Estimated by a model fitted to DFT

Q: What does ML-predicted r2SCAN+rVV10 give for the hexagonal Pt2Si3 (10-10)/scheelite-type SrZnF4 (001) interface (remark: this method failed a lab check: work of separation)?
A: The work of separation is 0.62 J/m².

Task: estimate the ML-predicted r2SCAN+rVV10 result for Pm-3m CoGa(110) on Pnnm FeSe2(101) (remark: this method failed a lab check: work of separation).
Answer: work of separation 1.39 J/m²

Q: What does ML-predicted r2SCAN+rVV10 give for a film of cadmium (0001) on yttrium orthoaluminate (100) (remark: this method failed a lab check: a work of adhesion's change between two substrates)?
A: The work of separation is 0.69 J/m².

Q: What does ML-predicted r2SCAN+rVV10 give for the hexagonal technetium (0001)/hexagonal zinc sulfide (0001)A [4H polytype] interface (remark: this method failed a lab check: work of separation)?
A: The work of separation is 1.96 J/m².

Q: What does ML-predicted r2SCAN+rVV10 give for Pa-3 CuS2(110) on F-43m ThNiSn(110) (remark: this method failed a lab check: work of separation)?
A: The work of separation is 2.92 J/m².

Q: What does ML-predicted r2SCAN+rVV10 give for the B2 ErMg (100)/cubic Laves phase ZrW2 (100) interface?
A: The work of separation is 3.85 J/m².

Q: What does ML-predicted r2SCAN+rVV10 give for the orthorhombic calcium titanate (001)/perovskite calcium stannate (100) interface?
A: The work of separation is 3 J/m².

Task: estimate the ML-predicted r2SCAN+rVV10 result for the CsCl-type TbZn (110)/rhombohedral RbLaS2 (10-14) interface (remark: this method failed a lab check: work of separation).
Answer: work of separation 1 J/m²

Q: What does ML-predicted r2SCAN+rVV10 give for the rhombohedral trinickel diselenide (10-11)/cubic YPt3 (100) interface?
A: The work of separation is 2.33 J/m².

Q: What does ML-predicted r2SCAN+rVV10 give for a film of calcium (001) on TaN-terminated ε-TaN-structured tantalum nitride (11−21) (remark: this method has passed no lab check, and failed one on pairs that react)?
A: The work of separation is 1.95 J/m².

Task: estimate the ML-predicted r2SCAN+rVV10 result for the cubic neodymium hexaboride (111)/CsCl-type TmTl (111) interface.
Answer: work of separation 1.8 J/m²

Q: What does ML-predicted r2SCAN+rVV10 give for the cubic YPt3 (100)/cubic ScPd3 (110) interface?
A: The work of separation is 4.2 J/m².